Machine-learning estimates, not calculations

{"compound": "c-diindium trioxide", "system": "Cd(In)–Sn(In) complex", "method": "ML-estimated HSE", "association energy (Fermi level at the host's own trapped hole's level, energy cost of separating the pair) [eV]": -0.17}
{"compound": "wurtzite aluminium nitride", "system": "Ge(Al)–Mn(Al) complex", "method": "ML-predicted HSE", "association energy ((Ge(Al)-Mn(Al))⁺¹ formed from Ge(Al)⁺¹ + Mn(Al)⁰, energy cost of separating the pair) [eV]": 0.06}
{"compound": "wurtzite zinc monoxide", "system": "Cu(Zn)–Cu(Zn) complex", "method": "estimated HSE", "association energy ((Cu(Zn)-Cu(Zn))⁰ formed from Cu(Zn)⁰ + Cu(Zn)⁰, energy cost of separating the pair) [eV]": 0.19}
{"compound": "zinc-blende GaAs", "space_group": "F-43m", "system": "interstitial Cl next to interstitial K", "method": "ML-HSE", "association energy (neutral pair from neutral constituents, energy cost of separating the pair) [eV]": 1.2}
{"compound": "α-quartz SiO2", "space_group": "P3221", "system": "B on Si's site next to interstitial vanadium (V, which isn't a vacancy)", "method": "ML-estimated HSE", "association energy (neutral pair from neutral constituents, energy cost of separating the pair) [eV]": 5.52}
{"compound": "anatase titanium(IV) oxide", "space_group": "I4_1/amd", "system": "F(O)–Ge(Ti) complex", "method": "ML-estimated HSE", "association energy (EF at midgap, energy cost of separating the pair) [eV]": 0.02}
{"compound": "4H-SiC", "space_group": "P63mc", "system": "B on Si's site next to interstitial N", "method": "surrogate HSE", "association energy (EF at midgap, energy cost of separating the pair) [eV]": 1.66}
{"compound": "wurtzite GaN", "space_group": "P63mc", "system": "Ti on Ga's site next to interstitial Na", "method": "ML-estimated HSE", "association energy (EF at the CBM, energy cost of separating the pair) [eV]": 0.17}
{"compound": "ZB indium monophosphide", "system": "F(i)–In(i) complex", "method": "ML-HSE", "association energy ((F(i)-In(i))⁺² formed from F(i)⁻¹ + In(i)⁺³, energy cost of separating the pair) [eV]": 1.25}
{"compound": "hafnium zirconate", "space_group": "Pc", "system": "Sr(Hf)–W(Hf) complex, atomically ordered alloy", "method": "ML-predicted HSE", "association energy ((Sr(Hf)-W(Hf))⁻⁵ formed from Sr(Hf)⁻² + W(Hf)⁻³, energy cost of separating the pair) [eV]": -0.58}
{"compound": "o-hafnium(IV) oxide", "space_group": "Pca2_1", "system": "C(O)–Cr(i) complex", "method": "ML-predicted HSE", "association energy (EF at midgap, energy cost of separating the pair) [eV]": 2.19}
{"compound": "cubic calcium difluoride", "system": "P(Ca)–C(i) complex", "method": "ML-estimated HSE", "association energy ((P(Ca)-C(i))⁺⁵ formed from P(Ca)⁺³ + C(i)⁺², energy cost of separating the pair) [eV]": -0.55}